crystal & symmetry & case & theory & WF [eV] \\
\hline
CsIr2B2 & Fddd & (112) surface & ML-r²SCAN+rVV10 & 3.27 \\
Ge$_{3}$Sb$_{5}$Zr$_{4}$ & P-42m, no. 111 & (001) slab & ML-r2SCAN & 4.88 \\
titanium beryllium carbide (TiBeC) & P6$_{3}$/mmc, no. 194 & (10-10) slab & ML-r2SCAN & 3.80 \\
MnFeNi$_{6}$ intermetallic & P4/mmm, no. 123 & (110) slab & ML-r2SCAN & 4.40 \\